| formula | space group | system | method | remark | result |
|---|---|---|---|---|---|
| K2CaHfSe4 | P2/m | (111) surface | ML-r2SCAN+rVV10 | - | surface energy 0.4 J/m2 |
| Pnma Ca3SiO(100) on F-43m CdS(110) | - | - | ML-r2SCAN+rVV10 with HSE06 band edges | - | valence offset (film less substrate) 2.1 eV |
| Rb15Fe2Co2O16 | P-1 | absolute temperature 300 K | ML-r2SCAN+U | - | isotopically pure lattice thermal conductivity 0.7 W/(m K) |
| Ca3In2P4 | C2/c | - | ML-r2SCAN+rVV10 | - | predicted band gap 1.4 eV |
| La6MnTl2 | P-62m | - | ML-r²SCAN | - | predicted band gap 0.0 eV |
| CeIr2Ta3 | Cmmm | - | ML-r²SCAN | - | predicted band gap 0.0 eV |
| MgZn2S3 | Cc | absolute temperature 300 K | ML-r2SCAN+rVV10 | - | isotopically pure lattice thermal conductivity 15 W/(m K) |
| C2/m Ni3Sn4 (100) grown on Pbcm PbO (100) | - | - | ML-r2SCAN+rVV10 | this method failed a lab check | work of separation 0.9 J/m² |
| KYHP3O10 | P-1 | - | ML-r2SCAN and HSE06 | - | static dielectric constant 7 |
| a-Te0.66Ta0.26Si0.08O2.13 | - | - | ML-r2SCAN+rVV10 | a learned potential made the glass | Young's modulus 57 GPa |
| Pnma PtSi (101)/C2/m In2Si2O7 (010) interface, fit 3 | - | - | ML-r2SCAN+rVV10 with HSE06 band edges | this method failed a lab check | electron barrier 1.4 eV |
| R-3m KBiS2 (10-14) deposited on R-3m BaSiF6 (11-20) | - | - | ML-r2SCAN+rVV10 with HSE06 band edges | - | valence offset (film less substrate) 5.0 eV |
| a-Sn0.46Al0.38B0.16O1.73 | - | - | ML-r2SCAN+rVV10 | a learned potential made the glass | density 5.0 g/cm³ |
| Ba2Mn2Bi2O | P63/mmc | absolute temperature 300 K | ML-r2SCAN+rVV10 | - | isotopically pure lattice thermal conductivity 4 W/(m K) |
| molybdenum tetrasulfide | P1 | arsenic interstitial (As_i) | an ML model of the study of a defect (r2SCAN, against HSE06's band edges) | further charges may be stable | defect's formation energy in mid-gap, under the growth that favours it 2.0 eV |
| Yb2O3 | P-3m1 | - | ML-PBEsol+U | - | static dielectric constant 18 |
| a-Si0.77Ta0.23OxNy (N/(N+O) = 0.5) | - | - | ML-r²SCAN | a learned potential made the glass | static dielectric constant 9 |
| SiGe (Ge fraction 0.875)/GaAsP (P fraction 0.125) heterostructure on Si0.25Ge0.75(001) | - | - | ML-HSE06 with spin–orbit coupling | this method failed a lab check | hole barrier from the first layer into the second 0.5 eV |
| CoAl (110)/β-YF3-type YF3 (111) interface | - | - | ML-r2SCAN+rVV10 | this method failed a lab check | work of separation 0.6 J/m² |
| Sc3AlSi | Cmmm | - | ML-r2SCAN+rVV10, from the Fermi surface | - | mean plasma frequency 2.1 eV |
| P14H20Cl4N2O4Ta | P-1 | - | ML-r2SCAN+rVV10 | - | hole mass 16 m_e |
| ordered CdSe0.5Te0.5 | P213 | - | ML-r2SCAN+rVV10 | - | bulk modulus 46 GPa |
| TiN (001)/wolframite-type MgWO4 (−111) interface | - | - | ML-r2SCAN+rVV10 with HSE06 band edges | - | electron barrier 0.4 eV |
| CaLaRh4Ge4 | C2/m | - | ML-r²SCAN | - | phonon-limited resistivity at 300 K 33 μΩ cm |
| TiMo3C4 | Pm | - | ML-r²SCAN | - | formation energy -0.3 eV/atom |
| Im-3m Ir3Ge7(110) on I222 Ag2BaSnSe4(100) | - | - | ML-r2SCAN+rVV10 with HSE06 band edges | this method failed a lab check | electron barrier 0.9 eV |
| monolayer Sb2Te3 on CoSi2(111) | - | - | ML-r2SCAN+rVV10 with HSE06 band edges | this method failed a lab check | electron barrier 0.0 eV |
| CuAu6Al2 | Fmmm | - | ML-r2SCAN+rVV10 | - | predicted band gap 0.0 eV |
| InSnF5 | Immm | - | ML-r²SCAN | - | shear modulus 19 GPa |
| a-Ag6Ge21Sb9Te64 | - | - | ML-r2SCAN+rVV10 | a learned potential made the glass | formation energy 0.1 eV/atom |
| Na4Ge2Te5 | P-1 | - | ML-r2SCAN+rVV10 | - | formation energy -0.7 eV/atom |
| cadmium diphosphide(110) slab | I4122 | from the bulk band edges | ML-HSE06 | - | ionization energy 4.6 eV |